Values estimated by a neural network for materials that may not exist:

Fm-3m InTe(100) on I41/amd NbBO4(100) was studied in ML-r2SCAN+rVV10 with HSE06 band edges (remark: this method failed a lab check), where its n-type barrier height equals 0.51 eV. trigonal Al5Dy3In2N4P3Ru2 [P3m1] was studied in ML-r2SCAN meta-GGA (remark: 4f levels left out), where its estimated electronic band gap equals 0.00 eV. amorphous Si55Sr30Mg15 oxide was studied in ML-HSE06 hybrid DFT (remark: a learned potential made the glass), where its estimated bandgap energy with band tails included equals 5.41 eV. the interface between Si3V and amorphous Al2O3, interfacial oxygen 4.5 nm⁻² was studied in ML-r2SCAN meta-GGA (remark: a learned potential made the glass), where its unrelaxed W_sep equals 2.10 J m⁻². KBaCaYTe4 [P2/m] was studied in ML-r2SCAN and r2SCAN+rVV10, where its total (electronic + ionic) dielectric constant equals 11.9. Within ML-r2SCAN meta-GGA, ZrNi2Ga on O-terminated diamond(001) is found to have an interfacial energy σ of -3.94 J m⁻². Nb (110) [Im-3m] on top of Ga2AsP (112) [P-4m2] [zincblende (110)] was studied in ML-r2SCAN+rVV10 (remark: this method failed a lab check), where its work of separation equals 2.85 J m⁻². The (001) face of monoclinic LaTe6Y3 [C2/m] was studied in ML-r2SCAN meta-GGA, where its surface energy γ equals 0.43 J m⁻².